{"compound": "AuMgBeGaS₄", "space_group": "I4̄, No. 82", "method": "ML-r2SCAN", "formation enthalpy [eV/atom]": -0.93}